Machine-learning estimates, not calculations

Task: estimate the ML-estimated r2SCAN+rVV10 result for P6/mmm TaB2(10-11) on Pm-3m LaZn(111).
Answer: work per unit area to separate the interface into two free surfaces 2.48 J/m^2

Q: What does ML-estimated r2SCAN+rVV10 give for Ni(111) on top of Ti-terminated 312 MAX-type Ti$_{3}$SiC$_{2}$(0001) (remark: this method has passed no lab check, and failed one on pairs that react)?
A: The reversible work per unit area to separate the interface into two free surfaces is 5.35 J/m^2.

Q: What does ML-estimated r2SCAN+rVV10 give for an Ag(110) [Fm$\bar{3}$m]/Ba$_{2}$NF(10$\bar{1}$4) [R$\bar{3}$m] stack (remark: this method failed a lab check: work of separation)?
A: The work per unit area to separate the interface into two free surfaces is 1.14 J/m^2.

Q: What does ML-estimated r2SCAN+rVV10 give for a Te(10$\bar{1}$0) [P3$_{1}$21]/Cu$_{3}$VS$_{4}$(110) [P$\bar{4}$3m] stack?
A: The work per unit area to separate the interface into two free surfaces is 0.65 J/m^2.

Q: What does ML-estimated r2SCAN+rVV10 give for a CuMnAs(001) [P4/nmm]/Ba$_{2}$SnO$_{4}$(001) [I4/mmm] stack (remark: this method failed a lab check: work of separation)?
A: The work per unit area to separate the interface into two free surfaces is 0.91 J/m^2.

Task: estimate the ML-estimated r2SCAN+rVV10 result for a CoSi$_{2}$(110) [Fm$\bar{3}$m]/NbN(100) [Fm$\bar{3}$m] stack.
Answer: work per unit area to separate the interface into two free surfaces 2.41 J/m^2

Q: What does ML-estimated r2SCAN+rVV10 give for a FeAl$_{6}$(100) [Cmcm]/NiMnSb(100) [F$\bar{4}$3m] stack?
A: The work per unit area to separate the interface into two free surfaces is 3.02 J/m^2.

Task: estimate the ML-estimated r2SCAN+rVV10 result for Pnma ZrPtGe(101) on P63/mmc Nb2AlC(0001).
Answer: work per unit area to separate the interface into two free surfaces 4.5 J/m^2

Task: estimate the ML-estimated r2SCAN+rVV10 result for an Al(100) [Fm$\bar{3}$m]/ZrS(001) [P4/nmm] stack.
Answer: work per unit area to separate the interface into two free surfaces 0.72 J/m^2

Q: What does ML-estimated r2SCAN+rVV10 give for a TlAgTe(100) [Pnma]/LiO(10$\bar{1}$0) [P6$_{3}$/mmc] stack?
A: The work per unit area to separate the interface into two free surfaces is 0.49 J/m^2.

Task: estimate the ML-estimated r2SCAN+rVV10 result for an Ag(111) [Fm$\bar{3}$m]/TiN(100) [Fm$\bar{3}$m] stack.
Answer: work per unit area to separate the interface into two free surfaces 1.28 J/m^2

Q: What does ML-estimated r2SCAN+rVV10 give for a DyH$_{2}$(111) [Fm$\bar{3}$m]/TaN(11$\bar{2}$0) [P$\bar{6}$m2] stack?
A: The work per unit area to separate the interface into two free surfaces is 2.49 J/m^2.

Q: What does ML-estimated r2SCAN+rVV10 give for a TiAl(001) [P4/mmm]/Ca$_{3}$BiN(100) [Pm$\bar{3}$m] stack (remark: this method failed a lab check: work of separation)?
A: The work per unit area to separate the interface into two free surfaces is 1.86 J/m^2.

Task: estimate the ML-estimated r2SCAN+rVV10 result for TiN(001) on ZnTiO3(0001) (ilmenite structure) (remark: this method failed a lab check: a work of adhesion's change between two substrates).
Answer: reversible work per unit area to separate the interface into two free surfaces 1.01 J/m^2

Task: estimate the ML-estimated r2SCAN+rVV10 result for an YGe$_{3}$(001) [Cmcm]/ZrTe$_{5}$(010) [Cmcm] stack.
Answer: work per unit area to separate the interface into two free surfaces 0.58 J/m^2

Q: What does ML-estimated r2SCAN+rVV10 give for a NdCd(110) [Pm$\bar{3}$m]/Y$_{2}$MoO$_{6}$(010) [C2/c] stack (remark: this method failed a lab check: work of separation)?
A: The work per unit area to separate the interface into two free surfaces is 2.1 J/m^2.

Task: estimate the ML-estimated r2SCAN+rVV10 result for I41md NbP(001) on P63/mmc Mg(10-11).
Answer: work per unit area to separate the interface into two free surfaces 2.83 J/m^2

Task: estimate the ML-estimated r2SCAN+rVV10 result for a CoSi(110) [P2$_{1}$3]/CuAl$_{2}$(211) [I4/mcm] stack.
Answer: work per unit area to separate the interface into two free surfaces 2.63 J/m^2

Q: What does ML-estimated r2SCAN+rVV10 give for a LiPb(01$\bar{1}$2) [R$\bar{3}$m]/MoTe$_{2}$(001) [P2$_{1}$/m] stack?
A: The work per unit area to separate the interface into two free surfaces is 0.55 J/m^2.

Task: estimate the ML-estimated r2SCAN+rVV10 result for a Fe(110) [Im$\bar{3}$m]/Pm(0001) [P6$_{3}$/mmc] stack.
Answer: work per unit area to separate the interface into two free surfaces 3.4 J/m^2

Task: estimate the ML-estimated r2SCAN+rVV10 result for a LiZn(110) [Fd$\bar{3}$m]/CrO$_{2}$(100) [P4$_{2}$/mnm] stack.
Answer: work per unit area to separate the interface into two free surfaces 2.7 J/m^2

Task: estimate the ML-estimated r2SCAN+rVV10 result for Zr(0001) on top of Ti-terminated orthorhombic perovskite-type CaTiO$_{3}$(010) (remark: this method failed a lab check: a work of adhesion's change between two substrates).
Answer: reversible work per unit area to separate the interface into two free surfaces 2.85 J/m^2

Q: What does ML-estimated r2SCAN+rVV10 give for Pm-3m HfIr3(100) on P6/mmm ThNi2(10-10)?
A: The work per unit area to separate the interface into two free surfaces is 5.95 J/m^2.

Task: estimate the ML-estimated r2SCAN+rVV10 result for a NiGe(101) [Pnma]/Mo$_{3}$B$_{2}$(100) [P4/mbm] stack.
Answer: work per unit area to separate the interface into two free surfaces 3.94 J/m^2